Surrogate-model predictions

Q: What does surrogate r2SCAN+rVV10 give for a molybdenum (110) coating on YLF (101) (scheelite type) (remark: this method failed a lab check: a work of adhesion's change between two substrates)?
A: The separation work is 0.6 J/m^2.

Q: What does surrogate r2SCAN+rVV10 give for Ba$_2$Nb$_5$O$_9$ (001) deposited on Mo$_3$B$_2$ (201)?
A: The ideal work of separation (W$_{sep}$) is 1.7 J/m^2.

Task: estimate the surrogate r2SCAN+rVV10 result for hafnium (0001) deposited on tantalum digermanide (10$\bar{1}$0).
Answer: ideal work of separation (W$_{sep}$) 3.7 J/m^2

Q: What does surrogate r2SCAN+rVV10 give for Ba$_2$ZnBi$_2$ (010) deposited on AgYTe$_2$ (001)?
A: The ideal work of separation (W$_{sep}$) is 0.7 J/m^2.

Task: estimate the surrogate r2SCAN+rVV10 result for silver subfluoride (01$\bar{1}$1) deposited on ZrIr$_3$ (100).
Answer: ideal work of separation (W$_{sep}$) 3.1 J/m^2

Q: What does surrogate r2SCAN+rVV10 give for Nb$_3$Te (110) deposited on yttrium oxide (110) (remark: this method failed a lab check: work of separation)?
A: The ideal work of separation (W$_{sep}$) is 2.1 J/m^2.

Task: estimate the surrogate r2SCAN+rVV10 result for Cmc21 ZrGeTe4(010) on Pnma La2TiO5(001).
Answer: ideal work of separation (W$_{sep}$) 0.7 J/m^2

Q: What does surrogate r2SCAN+rVV10 give for KGa$_3$ (112) deposited on zinc gallate (100)?
A: The ideal work of separation (W$_{sep}$) is 1.5 J/m^2.

Q: What does surrogate r2SCAN+rVV10 give for I41/amd Sn(101) on I4/mmm Ba2ZrO4(110) (remark: this method failed a lab check: work of separation)?
A: The ideal work of separation (W$_{sep}$) is 0.8 J/m^2.

Task: estimate the surrogate r2SCAN+rVV10 result for copper (111) deposited on silicon carbide (110) [F$\bar{4}$3m] (remark: this method failed a lab check: work of separation).
Answer: ideal work of separation (W$_{sep}$) 2.9 J/m^2

Q: What does surrogate r2SCAN+rVV10 give for Pt$_3$Ge (101) deposited on Ru$_2$B$_3$ (10$\bar{1}$2)?
A: The ideal work of separation (W$_{sep}$) is 3.9 J/m^2.

Q: What does surrogate r2SCAN+rVV10 give for P6/mmm NbB2(10-11) on Fddd RuAl2(001) (remark: this method failed a lab check: work of separation)?
A: The ideal work of separation (W$_{sep}$) is 2.8 J/m^2.

Q: What does surrogate r2SCAN+rVV10 give for zirconium tritelluride (001) deposited on TmTl (100)?
A: The ideal work of separation (W$_{sep}$) is 2.2 J/m^2.

Task: estimate the surrogate r2SCAN+rVV10 result for AlInAs$_2$ (100) [zincblende (110)] deposited on NbRuSb (100).
Answer: ideal work of separation (W$_{sep}$) 1.5 J/m^2

Q: What does surrogate r2SCAN+rVV10 give for Co$_2$MnSi (110) deposited on aluminum (111)?
A: The ideal work of separation (W$_{sep}$) is 3.4 J/m^2.

Q: What does surrogate r2SCAN+rVV10 give for a rhodium (001) coating on TiAl-terminated Ti$_3$AlC (001) (antiperovskite type) (remark: this method has passed no lab check, and failed one on pairs that react)?
A: The separation work is 5.1 J/m^2.